At the ML-r2SCAN, quasi-harmonic to first order level, TiV(PO4)3 (space group R-3) shows an α$_V$/3 at 300 K (r2SCAN) of 8.1 ppm/°C.